Rough figures, taken from calculations and perturbed at random

zinc-blende SiGe, 1NN complex of the B_Ge substitutional defect with one F atom in an interstitial position, an ordered alloy by approximate HSE06 (remark: B_Ge–F_i(0) can rearrange into a lower defect; B_Ge–F_i can rearrange into a lower defect; F_i(+1) can rearrange into a lower defect; F_i can rearrange into a lower defect) => Fermi-level-dependent binding energy at the valence band's top 0.85 eV
diamond (C), vacant C site beside substitutional N on the C sublattice by approximate HSE06 => reaction energy gain for N_C(+1) + v_C(-1) → N_C–v_C(0) 2.89 eV
baddeleyite-type HfO2, first-neighbour pair formed by the C-on-O substitution and substitutional Ca on the Hf site by approximate HSE06 => ε(-1/-3) − E_V 3.75 eV
β-Si3N4, substitutional Ti on the Si site in the first coordination shell of the Si monovacancy by approximate HSE06 (remark: Ti_Si–v_Si(0) can rearrange into a lower defect; the host may rearrange around Ti_Si–v_Si(0); the host may rearrange around Ti_Si–v_Si(-1); Ti_Si–v_Si can rearrange into a lower defect) => 0/-1 charge-state transition energy above the VBM 1.4 eV
ZnTe (F-43m), interstitial Fe in charge state 0, zinc-blende, unpaired electrons: 2 by approximate r2SCAN (remark: The search reached its limit of time before it had tried every likely hop, so a lower path is likelier than usual; By HSE06's final energies the form with 4 unpaired electrons is 0.06 eV lower, but its own barrier failed a test) => hopping barrier for long-range diffusion (in all three dimensions) 1 eV
SnO2, F_O + V_O complex, q = +3, rutile by approximate r2SCAN (remark: The guest and the vacancy have formal charges of one sign, so they may repel, and be kept together only by the definition) => kinetic barrier to long-range diffusion (in all three dimensions) 1.92 eV
monoclinic ZrO2, Sr-on-Zr substitution as a nearest neighbour of Mg at a site normally held by Zr by approximate HSE06 (remark: the host may rearrange around Mg_Zr–Sr_Zr(-2)) => energy lowering upon pairing, Mg_Zr(0) + Sr_Zr(-2) → Mg_Zr–Sr_Zr(-2) 1.25 eV
alpha-Al2O3 (R-3c), complex of the O monovacancy and the Cl_O substitutional defect at nearest-neighbour separation by approximate HSE06 => pair binding energy (Cl_O(+1) + v_O(+2) → Cl_O–v_O(+3)) -0.22 eV
Si2N2O (Cmc21), migration of interstitial phosphorus, orthorhombic, charge -1 by approximate HSE06 => diffusion barrier (along [0 0 1]) 1.36 eV
w-AlN, Ga on Al's site next to Y on Al's site by approximate HSE06 => binding energy (attraction positive) for Ga_Al(0) + Y_Al(+1) → Ga_Al–Y_Al(+1) 0.29 eV
wurtzite GaN, nearest-neighbour configuration of a single Cd atom replacing Ga and the Al-on-Ga substitution by approximate HSE06 => binding energy (positive if they attract) (between neutral defects) -0.29 eV
4H-SiC, Cl on C's site by approximate HSE06 => 0/-1 level below the conduction band minimum -0.21 eV
β-Ga2O3, N interstitial with charge +1, unpaired electrons: 2 by approximate r2SCAN (remark: If the spin changes on the way, to 0 unpaired electrons, the barrier in r2SCAN could be as low as 1.16 eV, or lower if opposite spins part; If the spin changes on the way, to 0 unpaired electrons, the barrier in HSE06 could be as low as 1.17 eV, or lower if opposite spins part; In r2SCAN, in the smaller cell, this record's own spin lies at only 1.11 eV at the highest saddle of the path with 0 unpaired electrons) => migration energy (along [0 1 0]) 1.96 eV
wurtzite ZnO, Sn interstitial carrying total charge +2 by approximate HSE06 => kinetic barrier to long-range diffusion (within the (0 0 1) plane) 0.66 eV
alpha-quartz SiO2, S_O-S_O pair by approximate HSE06 => neutral binding energy 0.05 eV
anatase TiO2, substitutional Mg on the Ti site immediately neighbouring Nb substituting for Ti by approximate HSE06 (remark: the host may rearrange around Mg_Ti–Nb_Ti(+2); the host may rearrange around Mg_Ti–Nb_Ti(+1)) => transition level for +2/+1 relative to the VBM 0.73 eV
NiSi (Pnma), H interstitial, orthorhombic by approximate r2SCAN => migration energy (along [0 1 0]) 0.2 eV
ZrSiO4 (I41/amd), substitutional La on the Zr sublattice paired with an O vacancy by approximate HSE06 => binding energy (attraction positive) for La_Zr(-1) + v_O(-1) → La_Zr–v_O(-2) -0.05 eV
silicon, S on the Si site beside P at a Si site by approximate HSE06 => charge transition level (+1/0) below the conduction band minimum 0.2 eV
ZnSe (F-43m), interstitial Ge atoms in the +2 charge state, zinc-blende by approximate r2SCAN => diffusion barrier (in all three dimensions) 1.23 eV
Hf0.5Zr0.5O2 in hafnia's polar orthorhombic form, with Hf and Zr in alternate (001) planes, Sr on Hf's site next to Ti on Hf's site by approximate HSE06 (remark: the host may rearrange around Sr_Hf–Ti_Hf(+1); a lower state of Sr_Hf–Ti_Hf(+1) may be missing; the host may rearrange around Sr_Hf(+1)) => association energy for Sr_Hf(+1) + Ti_Hf(0) → Sr_Hf–Ti_Hf(+1) 0.37 eV
cubic Y2O3 (Ia-3), Hf_Y-Si_Y complex by approximate HSE06 => binding energy in the neutral charge state 1.92 eV
TiC, Ru(Ti) diffusing via V(Ti), rock-salt by approximate r2SCAN (remark: The search reached its limit of time before it had tried every likely hop, so a lower path is likelier than usual; The C atoms round a vacancy of Ti can bond to each other in many ways, of which a search meets only some) => migration barrier (in all three dimensions) 5.28 eV
zinc-blende GaAs, Te occupying one As site and As occupying one Ga site side by side by approximate HSE06 => binding energy when E_F lies at mid-gap 0.52 eV